Estimates, from a fitted model

Columns: ML-estimated refractive index; ML-estimated thermal conductivity k [W/(m K)]; ML-estimated coefficient of thermal expansion [×10⁻⁶ K⁻¹]
Br4LaRb: 1.79 0.70 28
Al2SiH0.08O4.09F1.92: 1.60 9.9 7.8
NaMgAs0.8P0.2 (P4/nmm): 2.80 2.79 22
Cs0.85Na0.15GaSiO4: 1.62 2.13 12
Ge2LiNaO5: 1.65 3.02 12
I5Pb2Rb: 2.57 0.334 36
triclinic Al2C2O8Sr (P-1): 1.55 2.25 10
SBr2: 2.24 1.50 35
K3GaP2 (Ibam): 2.52 1.69 27
Ga3H2K3O17V4: 1.84 2.16 16
ErO3Sc: 2.07 2.78 9
H2O8PdSe2: 1.77 2.82 22
H4Mn6Rb6S11: 2.00 1.29 21
Cl3H4HgKO2: 1.64 0.66 30
Ag3F11Pt2: 1.75 0.94 22
BeMg2Se3: 2.21 4.06 7.8